Estimated by a model fitted to DFT

With estimated r2SCAN+rVV10, we obtain for rhombohedral RbDyO$_{2}$(10$\bar{1}$4) with a monoclinic Ba$_{2}$ZnO$_{3}$(001) overlayer a work of separation of 0.82 J/m2.
Calculations on orthorhombic HfSi$_{2}$(010) with a tetragonal FePt(100) overlayer with estimated r2SCAN+rVV10 yield a work of separation of 5.12 J/m2.
With estimated r2SCAN+rVV10, we obtain for tetragonal WB(112) with a tetragonal Zr$_{2}$Ni(101) overlayer a work of separation of 4.29 J/m2.
With estimated r2SCAN+rVV10, we obtain for cubic RbCaF$_{3}$(110) with a pyrite-type PdAs$_{2}$(110) overlayer (remark: this method failed a lab check: work of separation) a work of separation of 0.64 J/m2.
With estimated r2SCAN+rVV10, we obtain for tetragonal Sm$_{2}$O$_{2}$Te(103) with a cubic TmAu(110) overlayer (remark: this method failed a lab check: work of separation) a work of separation of 1.5 J/m2.
With estimated r2SCAN+rVV10, we obtain for monoclinic Ga$_{4}$GeO$_{8}$(20$\bar{1}$) with a hexagonal AlB$_{2}$(0001) overlayer (remark: this method failed a lab check: work of separation) a work of separation of 0.96 J/m2.
Calculations on Ca(111) on Mo2N(100) (anti-anatase structure) with estimated r2SCAN+rVV10 (remark: this method has passed no lab check, and failed one on pairs that react) yield a work of separation of 2.05 J/m2.
With estimated r2SCAN+rVV10, we obtain for cubic YPd$_{3}$(110) with a fcc Cu(100) overlayer a work of separation of 3.19 J/m2.
With estimated r2SCAN+rVV10, we obtain for L12 NbIr$_{3}$(111) with a tetragonal CoPt(101) overlayer a work of separation of 4.98 J/m2.
With estimated r2SCAN+rVV10, we obtain for tetragonal AgGaSe$_{2}$(110) with a tetragonal KN$_{3}$(112) overlayer a work of separation of 0.31 J/m2.
Calculations on hexagonal MoSe$_{2}$(0001) with a perovskite GdScO$_{3}$(001) overlayer with estimated r2SCAN+rVV10 yield a work of separation of 0.46 J/m2.
With estimated r2SCAN+rVV10, we obtain for hexagonal MoTe$_{2}$(0001) with an orthorhombic K$_{2}$PtS$_{2}$(001) overlayer a work of separation of 0.29 J/m2.
Calculations on rhombohedral KLaTe$_{2}$(0001) with a C15 HfMo$_{2}$(111) overlayer with estimated r2SCAN+rVV10 (remark: this method failed a lab check: work of separation) yield a work of separation of 0.44 J/m2.
Calculations on Ti$_{2}$N(111) covered by CuAu(101) with estimated r2SCAN+rVV10 (remark: this method has passed no lab check, and failed one on pairs that react) yield a work of separation of 2.6 J/m2.
With estimated r2SCAN+rVV10, we obtain for tetragonal CoPt(001) with a γ′-Cu$_{3}$Al(100) overlayer a work of separation of 3.8 J/m2.
Calculations on AlB2-type YSi$_{2}$(10$\bar{1}$0) with a cubic BaMoO$_{3}$(111) overlayer with estimated r2SCAN+rVV10 yield a work of separation of 2.55 J/m2.
Calculations on cubic DyH$_{2}$(110) with an orthorhombic RuB$_{2}$(100) overlayer with estimated r2SCAN+rVV10 yield a work of separation of 2.19 J/m2.
With estimated r2SCAN+rVV10, we obtain for tetragonal LaCuOS(001) with a fcc Ni(100) overlayer (remark: this method failed a lab check: work of separation) a work of separation of 2.51 J/m2.
Calculations on Si$_{2}$N$_{2}$O(110) covered by Na(110) with estimated r2SCAN+rVV10 (remark: this method failed its lab check) yield a work of separation of 1.54 J/m2.
Calculations on monoclinic PbTi$_{3}$O$_{7}$(001) with a hexagonal ZnS(0001)A [4H polytype] overlayer with estimated r2SCAN+rVV10 yield a work of separation of 0.98 J/m2.
Calculations on Aem2 Ta3S2(010) on R3m GeTe(11-20) with estimated r2SCAN+rVV10 (remark: this method failed a lab check: work of separation) yield a work of separation of 0.45 J/m2.
Calculations on P63mc AlN(11-20) on R3m MoS2(0001) with estimated r2SCAN+rVV10 yield a work of separation of 0.44 J/m2.
With estimated r2SCAN+rVV10, we obtain for Im-3m Mo(110) on Pbam Bi2Al4O9(010) (remark: this method failed a lab check: work of separation) a work of separation of 1.57 J/m2.
With estimated r2SCAN+rVV10, we obtain for bcc Cr(110) with a trigonal Zr$_{5}$Te$_{6}$(10$\bar{1}$1) overlayer a work of separation of 1.72 J/m2.